| crystal | symmetry | functional | Im ε_inter at ħω = 1 eV |
|---|---|---|---|
| tetragonal InAgTm₂ | P4/mmm | ML-DFT-r2SCAN | 21.5 |
| tetragonal PdCrHf₂ | P4/mmm | ML-DFT-r2SCAN | 31.2 |
| tetragonal AlAu₆Si | I4̄m2 | ML-DFT-r2SCAN | 52.6 |
| orthorhombic VPaSb | Pmmn | ML-DFT-r2SCAN | 31.9 |
| LaSc8 | I4/mmm | ML-DFT-r2SCAN | 31.8 |
| hexagonal Y₄TeP₂Sb | P6̄m2 | ML-DFT-r2SCAN | 6.9 |
| monoclinic Ag₂RuY₆ | P2₁/c | ML-DFT-r2SCAN | 32.8 |
| tetragonal PtPd₉Ag₂ | P4/mmm | ML-DFT-r2SCAN | 43.5 |
| orthorhombic FeNbV₂ | Pmma | ML-DFT-r2SCAN | 50.0 |
| orthorhombic Co₂ScLa₃ | Immm | ML-DFT-r2SCAN | 34.1 |
| hexagonal Zn₅Rh₂ | P6₃/mmc | ML-DFT-r2SCAN | 33.2 |
| CaCoIrSi2 | I-4m2 | ML-DFT-r2SCAN | 24.5 |
| monoclinic Sc₆As₃Ge₂Te | C2/m | ML-DFT-r2SCAN | 17.7 |
| YThCu2Si2 | P-3m1 | ML-DFT-r2SCAN | 26.5 |
| tetragonal YPt₆Ta | P4/mmm | ML-DFT-r2SCAN | 20.9 |
| In2Cu8AgIr | F-43m | ML-DFT-r2SCAN | 43.5 |
| BaSrB12 | Fm-3m | ML-DFT-r2SCAN | 0.059 |
| orthorhombic La₂CaGe₅ | Cmcm | ML-DFT-r2SCAN | 32.0 |
| rhombohedral Cu₂Ni₃La | R3̄m | ML-DFT-r2SCAN | 47.6 |
| hexagonal Pt₂ZnTa₆Zr₆ | P6̄m2 | ML-DFT-r2SCAN | 49.0 |
| orthorhombic Cu₅YSi | Cmmm | ML-DFT-r2SCAN | 32.7 |
| orthorhombic Y₃Sc₄Ni₆Sb₃Pt₆ | Pmmn | ML-DFT-r2SCAN | 29.8 |
| tetragonal MgLaCa₂ | P4mm | ML-DFT-r2SCAN | 37.2 |
| hexagonal ordered Mg₁.₅Hg₁.₅Ti₃S₂ | P6̄2m | ML-DFT-r2SCAN | 31.9 |